# Values estimated by a neural network for possibly hypothetical materials (not calculations)

Al(111) contact to monolayer SnSe2; ML-r²SCAN+rVV10; rigid work of separation: 4.88 J m⁻²
Pd9Au2Hg2InSb2 in P4mm, (001) surface; ML-RPBE; *OOH adsorption energy ΔE from RPBE: 4.28 eV
Pd2Se3 in #59, neutral Pd vacancy (VPd), Pd-rich; ML-r²SCAN+rVV10; formation enthalpy: 1.30 eV
Ca2Sc3Ru in #166; ML-r2SCAN meta-GGA; bulk elastic modulus: 42.1 GPa
TaV2 on Ge(001); ML-r2SCAN meta-GGA; interface energy: 0.37 J m⁻²
Zr2Ta2C3 in #12; ML-revTPSS; predicted VBM–CBM gap: 0.00 eV
solid solution of gallium in copper at a temperature of 500 K; ML-r2SCAN meta-GGA; grain-boundary segregation free energy ΔG_seg: -0.23 eV
two-layer TaNi2Te2 slab; ML-r²SCAN+rVV10 (remark: this method failed a lab check); work of adhesion: 0.371 J m⁻²